Rough figures, taken from calculations and perturbed at random

| crystal | space group | system | method | remark | result |
|---|---|---|---|---|---|
| ordered zinc-blende In0.5Ga0.5As | - | Pt_i migration, q = 0 | approximate r²SCAN | - | ΔEm for 3D migration 0.71 eV |
| zircon-type HfSiO4 | - | F_i migration, q = -1 | approximate HSE06 | - | E_mig along [0 0 1] 0.11 eV |
| β-Ga2O3 | - | In_i migration, q = +3 | approximate r²SCAN | In r2SCAN a form with the displaced host atom further from the guest, or the host further rearranged, lies up to 0.2 eV below the lowest compact form | E_mig along [0 1 0] 0.63 eV |
| orthorhombic YF3 | - | Ag_i migration, q = 0, unpaired electrons: 1 | approximate HSE06 | - | E_mig along [0 1 0] 0.93 eV |
| Y2O3 | Ia-3 | Au migration by the interstitial mechanism, bixbyite, charge -1 | approximate r²SCAN | - | ΔEm for 3D migration 0.97 eV |
| wurtzite AlN | - | Cl_i migration, q = +1 | approximate r²SCAN | - | ΔEm for 3D migration 1 eV |
| GeO2 | P3121 | Sb migration by the interstitial mechanism, α-quartz, charge +3 | approximate r²SCAN | - | E_mig along [0 0 1] 0.97 eV |
| ordered zinc-blende Si0.5Ge0.5 | - | B_i migration, q = -1 | approximate r²SCAN | - | ΔEm for 3D migration 0.61 eV |
| zinc-blende ZnTe | - | Au_i migration, q = -1 | approximate r²SCAN | - | ΔEm for 3D migration 1.03 eV |
| hexagonal La2O3 | - | Al_i migration, q = +3 | approximate r²SCAN | The lowest form distorts the whole of the smaller supercell, so paths through it had only the larger one's lighter search; The lowest form's or the saddle's largest moves, in the smaller cell and then in HSE06, add up to over 0.8 Å, so HSE06's value is less sure | migration energy for two-dimensional diffusion in the (0 0 1) plane 1.18 eV |
| C | Fd-3m | S migration by the vacancy mechanism, diamond-cubic, on C's site, paired with a vacancy of C, charge 0 | approximate HSE06 | The program warned of excitonic_instability at the lowest form or on the highest hop, so an electronic state may not be the lowest | ΔEm for 3D migration 8.69 eV |
| θ-Al2O3 | - | vacancy-assisted diffusion of substitutional carbon on oxygen sites, q = -2 | approximate HSE06 | At the highest saddle the closed shell isn't the lowest electronic state | E_mig along [0 1 0] 4.06 eV |
| fluorite-type CaF2 | - | H_i migration, q = +1 | approximate r²SCAN | - | ΔEm for 3D migration 0.53 eV |
| wurtzite BeO | - | N_i migration, q = -3 | approximate HSE06 | - | ΔEm for 3D migration 3 eV |